Surrogate-model predictions

Task: estimate the ML-HSE06 result for the gallium vacancy paired with a nitrogen interstitial in wurtzite GaN (space group P63mc) (remark: shallow levels aren't counted).
Answer: transition level above valence band (+2/+1) 0.73 eV

Task: estimate the ML-predicted HSE06 result for an extra, interstitial Li atom beside a Fe atom occupying a Zr site in monoclinic ZrO2.
Answer: E_B (neutral) 4.45 eV

Q: What does estimated HSE06 give for a nearest-neighbor pair of an extra, interstitial Co atom and W at a La site in hexagonal La2O3?
A: The energy gain upon W_La(+1) + Co_i(0) → W_La–Co_i(+1) is 0.83 eV.

Task: estimate the ML-HSE06 result for Cr at an interstitial site paired with Sn substituting for Ga at nearest-neighbour distance in InGaZnO4 (space group P2/m) (an ordered alloy).
Answer: binding energy of the complex formed via Sn_Ga(+1) + Cr_i(+2) → Sn_Ga–Cr_i(+3) -0.85 eV